Estimated by a model fitted to DFT

- Ni(100)/BaNbO3(110): ML-estimated r2SCAN+rVV10 work of separation per unit area 1.9 J/m²
- YbSi2(11-20)/Cu(111): ML-estimated r2SCAN+rVV10 work of separation per unit area 2.3 J/m²